Calculated results with some random noise added

[approximate HSE] zinc blende SiC, (N_C–N_C) defect complex: association energy (N_C^• + N_C^• -> (N_C-N_C)^••, positive = bound) = -0.41 eV
[approximate HSE] 2H-AlN, (Ge_Al–Be_Al) defect complex: association energy (Fermi energy at mid-gap, positive = bound) = 0.86 eV
[approximate HSE] alpha-Al2O3 in R-3c, (Ca_Al–C_Al) defect complex: association energy (C_Al^× + Ca_Al′ -> (C_Al-Ca_Al)′, positive = bound) = 0.81 eV
[approximate HSE] α-GaN, (Fe_Ga–Cd_Ga) defect complex: association energy (Cd_Ga^• + Fe_Ga^× -> (Cd_Ga-Fe_Ga)^•, positive = bound) = 0.36 eV
[approximate HSE] low quartz (SiO2), (N_O–Ge_Si) defect complex: association energy (Ge_Si^× + N_O^• + h⁺ -> (Ge_Si-N_O)^••, positive = bound) = 0.43 eV
[approximate HSE] wurtzite ZnO in P63mc, Si on Zn's site next to a vacancy of Zn: association energy (Si_Zn^•• + V_Zn′′ -> (Si_Zn-V_Zn)^×, positive = bound) = 2.01 eV
[approximate HSE] monoclinic HfO2 in P21/c, Ba on Hf's site next to interstitial Cu: association energy (Ba_Hf′′ + Cu_i^• -> (Ba_Hf-Cu_i)′, positive = bound) = 0.6 eV
[approximate HSE] Si-I, (Zn_Si–Al_Si) defect complex: association energy (Al_Si′ + Zn_Si^• -> (Al_Si-Zn_Si)^×, positive = bound) = 1.31 eV